# Neural-network predictions (not calculations)

When Co2MgBrAs2O2 (space group P21) is calculated with ML-DFT (r2SCAN), the vibrational free energy at 50 K is 45.3 meV per atom.

We ran ML-DFT (r2SCAN) on Y2BiLiO8 (space group Cmmm) and found that its vibrational free energy at 50 K is 62.3 meV per atom.

When STeO3 (space group P21/m) is calculated with ML-r²SCAN+rVV10, the vibrational free energy at 50 K is 71.7 meV per atom.

When NbTl3Se2S2 (space group Fdd2) is calculated with ML-r²SCAN+rVV10, the vibrational free energy at 50 K is 19.9 meV per atom.